Surrogate-model predictions

With surrogate HSE06, we obtain for a vacant N site next to a N vacancy in wurtzite GaN a binding energy (positive if they attract) (between neutral defects) of 1.07 eV.

With estimated HSE06, we obtain for the Zn_Al substitutional defect and Sr occupying one Al site on neighbouring sites in sapphire (Al2O3) a pair binding energy (Sr_Al(+1) + Zn_Al(+1) → Sr_Al–Zn_Al(+2)) of 0.6 eV.

With estimated HSE06, we obtain for Sr in place of one Hf atom beside Al in place of one Hf atom in m-HfO2 a binding energy for all-neutral constituents of 1.73 eV.

With surrogate HSE06, we obtain for As at an In site next to an As atom occupying an In site in zinc-blende InP a defect-pair binding energy for As_In(0) + As_In(+1) → As_In–As_In(+1) of 0.36 eV.

With ML-predicted HSE06, we obtain for the As_O-Re_Zn pair in wurtzite ZnO a stabilization energy of the pair in As_O(0) + Re_Zn(+3) → As_O–Re_Zn(+3) of 0.96 eV.

Calculations on P on Si's site next to interstitial K in α-quartz SiO2 with estimated HSE06 yield a neutral complex dissociation energy of 3.98 eV.

Calculations on a vacancy of Hf next to interstitial O in HfZrO4 in Pc (an ordered alloy) with surrogate HSE06 yield a defect-pair binding energy for v_Hf(-4) + O_i(0) → v_Hf–O_i(-4) of 1.29 eV.

With estimated HSE06, we obtain for the Na_i-O_i complex in zinc-blende BAs an equilibrium binding energy at the valence band's top of 0.43 eV.

With ML-estimated HSE06, we obtain for Lu occupying one In site and the Mn-on-In substitution side by side in bixbyite In2O3 a neutral-state association energy of 0.07 eV.

With surrogate HSE06, we obtain for a Cr_Ge substitution beside Ag on the Ge site in germanium a binding energy (attraction positive) for Ag_Ge(0) + Cr_Ge(0) → Ag_Ge–Cr_Ge(0) of 0.63 eV.

With ML-estimated HSE06, we obtain for the C monovacancy as a nearest neighbour of the Se_C substitutional defect in diamond a pair binding energy (Se_C(0) + v_C(-2) → Se_C–v_C(-2)) of 9.29 eV.

With ML-predicted HSE06, we obtain for Li at an interstitial site paired with the Pd_Si substitutional defect at nearest-neighbour distance in silicon an association energy for Pd_Si(-1) + Li_i(+1) + e⁻ → Pd_Si–Li_i(-1) of 0.9 eV.

Calculations on a nearest-neighbor pair of interstitial Cu and a Sn atom occupying a Ge site in argutite (GeO2) with estimated HSE06 yield a binding energy (positive if they attract) (Sn_Ge(0) + Cu_i(+3) → Sn_Ge–Cu_i(+3)) of -0.07 eV.

With surrogate HSE06, we obtain for a complex of one Cu atom in an interstitial position and N substituting for C at nearest-neighbour separation in 4H-SiC a binding energy when E_F lies at the valence band's top of -0.45 eV.

With ML-estimated HSE06, we obtain for a complex of Fe in place of one In atom and interstitial H in CuAu-I ordered InGaAs2 (an ordered alloy) a binding energy evaluated at the valence band's top of 0.43 eV.

With ML-HSE06, we obtain for a nearest-neighbor pair of Na replacing a Zr atom and substitutional Ca on the Zr sublattice in monoclinic ZrO2 a complex binding energy with E_F at the conduction band's bottom of -0.97 eV.